Neural-network predictions for possibly hypothetical materials

Ba2Na2In2CuBiS8 in P1, #1; ML-r2SCAN; phonon free energy F_ph(50 K): 28.5 meV atom⁻¹